Surrogate-model predictions

Compound, Method, Remark, Work of separation [J/m^2]
Cmcm CaAg(010) on Cmc21 BaZnF4(010), ML-r2SCAN+rVV10, this method failed a lab check: work of separation, 0.62
P42/mnm Ti2N(110)/P42/nmc HfO2(101) interface, ML-r2SCAN+rVV10, this method failed a lab check: work of separation, 2.39
Pnma PtGe(001) on I41md TaAs(103), ML-r2SCAN+rVV10, -, 1.63
P63/mmc Ru(0001) on Fm-3m K2S(111), ML-r2SCAN+rVV10, this method failed a lab check: work of separation, 0.57
R-3c Ti2O3(0001)/Fm-3m LiI(111) interface, ML-r2SCAN+rVV10, this method failed a lab check: work of separation, 1.05
Ir(111)–β-silicon nitride-structured Si3N4(10−10) interface, ML-r2SCAN+rVV10, this method failed its lab check, 2.42
F-43m CdSe(110)/I-42d CuInS2(101) interface, ML-r2SCAN+rVV10, -, 0.74
I4/mcm Ba3TiS5(001) on P213 FeSi(100), ML-r2SCAN+rVV10, -, 1.02
Fm-3m Ni(111)/Pm-3m TmIn3(111) interface, ML-r2SCAN+rVV10, -, 3.02
Pnma Ir2Si(010)/R-3c InF3(10-14) interface, ML-r2SCAN+rVV10, this method failed a lab check: work of separation, 1.41
F-43m AlSb(111)B/P63/mmc LiNbO2(0001) interface, ML-r2SCAN+rVV10, -, 0.97
Pm-3m TiRu(110)/R-3m La2GeI2(0001) interface, ML-r2SCAN+rVV10, this method failed a lab check: work of separation, 0.77
R-3m NaInSe2(10-14)/Fm-3m Li2S(110) interface, ML-r2SCAN+rVV10, -, 0.68
Im-3m Fe(111)/I41md NbP(001) interface, ML-r2SCAN+rVV10, -, 4.71
P6/mmm ThNi2(10-10)/R-3m NaHoS2(10-14) interface, ML-r2SCAN+rVV10, this method failed a lab check: work of separation, 1.81
P-3m1 Ti2O(10-10)/Im-3m Ra(100) interface, ML-r2SCAN+rVV10, -, 1.41
P6/mmm YB2(10-11) on R-3m RbTbSe2(10-14), ML-r2SCAN+rVV10, this method failed a lab check: work of separation, 1.08
Co(0001)–B-terminated MoB2(0001) interface, ML-r2SCAN+rVV10, "this method has passed no lab check, and failed one on pairs that react", 4.58
Ca(001)–baddeleyite-structured ZrO2(111) interface, ML-r2SCAN+rVV10, this method failed a lab check: a work of adhesion's change between two substrates, 1.13
I4/mmm Hf3Te2(001)/Im-3m Cs(110) interface, ML-r2SCAN+rVV10, -, 0.56
Pnma BaH2(001) on I4122 CdAs2(100), ML-r2SCAN+rVV10, -, 0.9
I23 Bi12SiO20(100)/Pnma SrGd2O4(001) interface, ML-r2SCAN+rVV10, -, 1.29
Mg(0001)–TiSi(001) interface, ML-r2SCAN+rVV10, "this method has passed no lab check, and failed one on pairs that react", 1.65
Cmcm HfGe2(010)/Fdd2 Ag2O3(010) interface, ML-r2SCAN+rVV10, this method failed a lab check: work of separation, 9.25
P4/nmm ZrS(001) on R-3c TeO3(01-12), ML-r2SCAN+rVV10, this method failed a lab check: work of separation, 3.74
I4/mmm Pt2Si(112)/P-4m2 Si3Ge(112) [diamond structure (110)] interface, ML-r2SCAN+rVV10, this method failed a lab check: work of separation, 2.92
Pd(001)–NiGe(011) interface, ML-r2SCAN+rVV10, "this method has passed no lab check, and failed one on pairs that react", 3.49
R-3m Ba3V2O8(01-12)/Pnma CaZrO3(100) interface, ML-r2SCAN+rVV10, -, 1.23
Zn(0001) on V2C(110) (ζ-Fe2N structure), ML-r2SCAN+rVV10, "this method has passed no lab check, and failed one on pairs that react", 3.14
P-31m CdAs2O6(10-12)/Fm-3m CaO(100) interface, ML-r2SCAN+rVV10, -, 1.07
I4/mmm HfH2(101)/R-3m RbErS2(10-14) interface, ML-r2SCAN+rVV10, this method failed a lab check: work of separation, 0.86
Pm-3m ThTe(110)/P4/nmm CuMnAs(001) interface, ML-r2SCAN+rVV10, -, 2.31